{"compound": "Cu2MgSnTe4", "space_group": "I-4", "method": "ML-r2SCAN+rVV10 and r2SCAN", "largest longitudinal d [pC/N]": 1.0}
{"compound": "Nd3CoGaSe7", "space_group": "P6_3", "method": "ML-r2SCAN meta-GGA", "largest longitudinal d [pC/N]": 29.1}
{"compound": "CdZnSnF6", "space_group": "P312", "method": "ML-r2SCAN meta-GGA", "largest longitudinal d [pC/N]": 14.9}
{"compound": "La6ZnPb2S14", "space_group": "P31m", "method": "ML-r2SCAN meta-GGA", "largest longitudinal d [pC/N]": 23.5}
{"compound": "SrCa3B16O28", "space_group": "Pmn2_1", "method": "ML-r2SCAN and HSE06", "largest longitudinal d [pC/N]": 3.2}
{"compound": "TlOF", "space_group": "Pmn2_1", "method": "ML-r2SCAN+U and HSE06", "largest longitudinal d [pC/N]": 9.8}
{"compound": "benitoite-type BaSnSi3O9", "method": "ML-r2SCAN meta-GGA", "largest longitudinal d [pC/N]": 1.3}
{"compound": "Ba2HoInS5", "space_group": "Cmc21", "method": "ML-r2SCAN+rVV10 and r2SCAN", "largest longitudinal d [pC/N]": 4.7}
{"compound": "Na2LaBiS4", "space_group": "Cc", "method": "ML-r2SCAN+rVV10 and r2SCAN", "largest longitudinal d [pC/N]": 14.9}
{"compound": "AgCd2GaO2S2", "space_group": "Cm", "method": "ML-r2SCAN+rVV10 and r2SCAN", "largest longitudinal d [pC/N]": 18.9}
{"compound": "Al7CoHg7P7F45", "space_group": "P1", "method": "ML-r2SCAN+U and HSE06", "largest longitudinal d [pC/N]": 7.7}
{"compound": "MgYON", "space_group": "Pca21", "method": "ML-r2SCAN meta-GGA", "largest longitudinal d [pC/N]": 18.5}
{"compound": "Rb3La(AsO4)2", "space_group": "P2_1", "method": "ML-r2SCAN meta-GGA", "largest longitudinal d [pC/N]": 4.2}
{"compound": "LiYMo6Se8", "space_group": "P1", "method": "ML-r2SCAN meta-GGA", "largest longitudinal d [pC/N]": 10.8}
{"compound": "K2Ba5Nb8O26", "space_group": "Cm", "method": "ML-r2SCAN meta-GGA", "largest longitudinal d [pC/N]": 47.4}
{"compound": "YMnSbO6", "space_group": "P312", "method": "ML-r2SCAN+U and HSE06", "largest longitudinal d [pC/N]": 1.8}